Every entry in this file is a machine-learned estimate of what the listed functional would return, not a calculated or measured result. Some random noise has been added.

The entry for carbon at a site normally held by Si where Gd meets Si (100) (remark: an idealized interface) records the estimated DFT (r2SCAN) bulk-to-interface segregation energy as -1.04 eV.
For reference, the estimated DFT (r2SCAN) best-site segregation energy (interface minus semiconductor interior) for a single cobalt interstitial at the interface of Ge (100) with an overlayer of RuO2 (rutile type) (remark: an idealized interface) is -1.3 eV.
[estimated DFT (r2SCAN)] The dopant segregation energy (positive if the dopant prefers the semiconductor interior to every interface site) for the Mo_i defect at the plane of contact between VN and Si (110) (remark: an idealized interface) is about -0.7 eV.
Modelling a single manganese interstitial at the interface between TiSi2 and SiGe (110) (remark: an idealized interface) with estimated DFT (r2SCAN), one finds that the segregation energy per atom (most stable interface position minus a position inside the semiconductor) is -2.0 eV.
Q: What is the estimated DFT (r2SCAN) best-site segregation energy for an extra carbon atom between lattice sites in the interfacial region of ZrGe2/Si (100) (remark: an idealized interface)? A: -1.5 eV.
[estimated DFT (r2SCAN)] The segregation energy for the Na_i defect sitting between the Ru film and the SiGe (100) surface (remark: an idealized interface) is about -1.53 eV.
The value we adopt for the estimated DFT (r2SCAN) segregation energy (minimum dopant energy over interface sites minus its energy within the semiconductor) of germanium at a site normally held by Si at the LaZn/Si (100) interface (remark: an idealized interface) is about -0.4 eV.
With the estimated DFT (r2SCAN) functional, the dopant segregation energy (best interface site relative to the semiconductor interior, negative if the interface is preferred) for the Ti3Au/Si (100) interface with one iron atom in an interstitial position (remark: an idealized interface) works out to about -2.7 eV.
Question: For the Sn_Ge substitutional defect at the junction of Mo and Ge (110) (remark: an idealized interface), what is the segregation energy (dopant energy at the best interface site minus that inside the semiconductor) in estimated DFT (r2SCAN)? Answer: about -0.35 eV.
[estimated DFT (r2SCAN)] The best-site segregation energy for the Er/Si (110) interface with one selenium atom in place of a host Si atom (remark: an idealized interface) is about -2.6 eV.
Estimated DFT (r2SCAN) predicts the segregation energy per atom (most stable interface position minus a position inside the semiconductor) for CaAl2 on Si (100) with one titanium atom in an interstitial position at the interface (remark: an idealized interface) to be -0.80 eV.
Estimated DFT (r2SCAN) predicts the interfacial segregation energy (energy at the preferred interface site, taking the semiconductor interior as zero) for one zirconium atom in an interstitial position in the interfacial region of In/Si (111) (remark: an idealized interface) to be -2.28 eV.
The estimated DFT (r2SCAN) functional places the interface segregation energy (referenced to the dopant inside the semiconductor, negative if the best interface site attracts it) for an interstitial silver atom located at the Si (100)/amorphous Al2Mg2O5 boundary (remark: an idealized interface; a learned potential made the glass) at -1.27 eV.
